Machine-learning estimates, not calculations

1. hexagonal Nb2GaC (0001) on an ilmenite-type CaSnO3 (01-12) substrate: surrogate r2SCAN+rVV10 (remark: this method failed a lab check: work of separation) work of separation 2.85 J/m²
2. cubic TmAu (110) on an orthorhombic WP2 (010) substrate: surrogate r2SCAN+rVV10 work of separation 2.51 J/m²
3. Pnma PdSi(011) on Pnma SnS(100): surrogate r2SCAN+rVV10 (remark: this method failed a lab check: work of separation) work of separation 0.82 J/m²
4. fcc Cu (100) on a cubic LaSn3 (110) substrate: surrogate r2SCAN+rVV10 work of separation 1.99 J/m²
5. Nb (110)/Pd2Si (0001): surrogate r2SCAN+rVV10 (remark: this method has passed no lab check, and failed one on pairs that react) work of separation 3.76 J/m²
6. zinc-blende BN (110) on a cubic Rb2S (110) substrate: surrogate r2SCAN+rVV10 work of separation 0.44 J/m²
7. I4/mcm Hf2Ge(101) on R-3m NaTlO2(10-14): surrogate r2SCAN+rVV10 (remark: this method failed a lab check: work of separation) work of separation 3.62 J/m²
8. tetragonal TaP (101) on a cubic Mo3Si (111) substrate: surrogate r2SCAN+rVV10 work of separation 3.97 J/m²
9. cubic ZrMo2 (110) on a tetragonal Zr5Te4 (100) substrate: surrogate r2SCAN+rVV10 work of separation 2.02 J/m²
10. β-Co (100) on a B2 HoHg (100) substrate: surrogate r2SCAN+rVV10 work of separation 3.3 J/m²
11. tetragonal KAlF4 (102) on a tetragonal CdSnAs2 (101) substrate: surrogate r2SCAN+rVV10 work of separation 0.27 J/m²
12. tetragonal Sn (101) on a tetragonal AgInS2 (101) substrate: surrogate r2SCAN+rVV10 (remark: this method failed a lab check: work of separation) work of separation 0.73 J/m²
13. P42/mnm MoO2(100) on Pmmm KAuO2(011): surrogate r2SCAN+rVV10 (remark: this method failed a lab check: work of separation) work of separation 0.48 J/m²
14. tetragonal TlInSe2 (211) on a cubic InP (100) substrate: surrogate r2SCAN+rVV10 work of separation 0.77 J/m²
15. cubic HfRu (111) on a hexagonal Sc5Si3 (0001) substrate: surrogate r2SCAN+rVV10 work of separation 4.65 J/m²
16. rhombohedral PdCoO2 (01-12) on a 2H delafossite AgAlO2 (10-10) substrate: surrogate r2SCAN+rVV10 (remark: this method failed a lab check: work of separation) work of separation 1.49 J/m²
17. Pnnm RuSb2(010) on F-43m BP(110): surrogate r2SCAN+rVV10 work of separation 1.44 J/m²
18. face-centered cubic Th (111) on a tetragonal Nb3Si2 (110) substrate: surrogate r2SCAN+rVV10 work of separation 3.81 J/m²
19. Fd-3m Si(100) on Aem2 Bi2TeO5(100): surrogate r2SCAN+rVV10 work of separation 1.85 J/m²
20. Pnma Pt2Ge3(201) on P63/mmc PtSb(10-10): surrogate r2SCAN+rVV10 work of separation 1.37 J/m²
21. ζ-Fe2N-type W2C (101) on a tetragonal KN3 (100) substrate: surrogate r2SCAN+rVV10 (remark: this method failed a lab check: work of separation) work of separation 1.19 J/m²
22. tetragonal NbP (001) on a cubic LaPd3 (100) substrate: surrogate r2SCAN+rVV10 work of separation 4.05 J/m²
23. Fd-3m Bi2Ru2O7(111) on P63/mmc MoTe2(0001): surrogate r2SCAN+rVV10 (remark: this method failed a lab check: work of separation) work of separation 0.59 J/m²
24. Pm-3m Sr3SnO(100) on P63/mmc Ti2AlC(0001): surrogate r2SCAN+rVV10 work of separation 2.11 J/m²